# Learned estimates of DFT results for materials that may not exist (not simulated directly)

With ML-HSE06, we obtain for Li2Ca15Ag4Pb4Br44 (P1) a predicted VBM–CBM gap of 4.10 eV.
Calculations on NiPt5 (C2/m) with ML-r2SCAN yield an intrinsic resistivity at 300 K of 11.7 μΩ cm.
Calculations on O on Cu's site in AgCuCdSiS4 (I-4) with ML-HSE06 (remark: further charges may be stable) yield a transition level ε(+/0) measured from the VBM of 0.68 eV.
Calculations on CuLa2(P2O7)2 (#14) with ML-HSE06 yield a predicted VBM–CBM gap of 4.43 eV.
Calculations on the (021) surface of Ho5Zn3Ga10Ge2 (Cmcm) with ML-r2SCAN yield an electron work function of 4.05 eV.
With ML-r2SCAN+rVV10, we obtain for Sr3FeSiGe2 (R3m) a predicted VBM–CBM gap of 0.00 eV.
Calculations on a V(Zr)^{×} center in Zr2Au4Zn3 intermetallic (#12) (Zr-rich) with ML-r2SCAN yield a formation enthalpy of 2.11 eV.
Calculations on CdAlAsSe (R3m) with ML-r2SCAN yield a static dielectric constant ε0 of 10.3.
Calculations on Ru(O2)F (#31) with ML-r2SCAN yield a ΔEf of -1.27 eV per atom.
Calculations on a (021)-oriented surface of Ag3As (trisilver arsenide) (#59) with ML-r2SCAN yield an electron work function of 4.56 eV.
Calculations on lanthanum sodium phosphide (La2NaP2) (#194) with ML-r2SCAN yield a ΔEf of -1.34 eV per atom.
With ML-r2SCAN+rVV10, we obtain for a TiN(110) contact to single-layer MoSSe (S side down) an unrelaxed work of separation W_sep of 1.40 J/m².